Estimated by a model fitted to DFT

{"formula": "rhombohedral neodymium aluminate (10-11)/rhombohedral alumina (01-12)", "xc": "ML-predicted r2SCAN+rVV10", "separation work [J/m2]": 1.77}